ML estimates for possibly hypothetical materials (not first-principles results).

Compound; Space group; Functional; Result
LaMoC2; Pnma; ML-r2SCAN, quasi-harmonic to first order; α_V/3 at 300 K (r2SCAN) 7 10⁻⁶/K
Y2Ti8In2C3; Cm; ML-r2SCAN, quasi-harmonic to first order; α_V/3 at 300 K (r2SCAN) 7 10⁻⁶/K
Al2Se2S; Imm2; ML-r2SCAN+rVV10, quasi-harmonic to first order; α_V/3 at 300 K (r2SCAN) 8 10⁻⁶/K
Y4Ru3Sn; Pmm2; ML-r2SCAN, quasi-harmonic to first order; α_V/3 at 300 K (r2SCAN) 10 10⁻⁶/K
CoSi2GeS5; R3; ML-r2SCAN+rVV10, quasi-harmonic to first order; α_V/3 at 300 K (r2SCAN) 11 10⁻⁶/K
Na2ZnNiO4; C2/c; ML-r²SCAN; α_V/3 at 300 K 13 10⁻⁶/K
potassium thioantimonate; I-42m; ML-r²SCAN; α_V/3 at 300 K 29 10⁻⁶/K
Ta7Ti4CN12; P-1; ML-r2SCAN, quasi-harmonic to first order; α_V/3 at 300 K (r2SCAN) 7 10⁻⁶/K